Machine-learning estimates, not calculations

zinc-blende ZnSe [F-43m], migration of the As_{Zn}–V_{Zn} pair, 1- charge state; estimated r2SCAN; migration barrier 1.85 eV
3C-silicon carbide [F-43m], migration of the In_{C}–V_{C} pair, neutral charge state; estimated r2SCAN; migration barrier 6.44 eV
HfO2 [Pca21], P migration by the interstitial mechanism, polar orthorhombic, charge +1; ML-estimated r2SCAN; migration barrier 1.08 eV
θ-aluminum oxide [C2/m], migration of the As_{O}–V_{O} pair, 1+ charge state; estimated r2SCAN; migration barrier 2.76 eV
diamond-cubic germanium [Fd-3m], cobalt diffusing interstitially, 2+ charge state; ML-estimated r2SCAN; migration barrier 0.4 eV